Estimates, from a fitted model

Columns: ML-estimated bandgap [eV]; ML-estimated elastic modulus E [GPa]; ML-estimated hardness [GPa]
HPrTe1.98S0.02O6 (Pnma), 3.7 65 3.35
Ag6PbO5, 1.1 45.0 1.53
BaGeS2 (P21/c, monoclinic), 2.6 45.9 1.66
Cs2W3Se3O16, 3.6 59 3.29
SrCuSeCl, 2.7 59 1.36
BiClSe0.08Te0.92, 0.72 30.3 0.91
SrTi2H2O6, 3.5 121 5.7
Zn0.98In0.02P0.01Se0.99, 2.6 74 1.57
LiNb0.95P0.05O3 (R3c, rhombohedral), 3.9 157 6.4
NaGa3As1.8Sb0.2Se2, 1.6 52 3.38
Te0.17Se0.83, 1.5 33.1 0.87
ScHSe, 1.6 158 5.2
YbSb1.9P0.1S4, 1.2 42.7 1.46
Cs2ZrAg2Se4, 2.4 31.5 1.69
Ga5Si(SnS3)4, 2.4 46.3 2.26
AlSb0.75Bi0.25, 1.2 71 3.47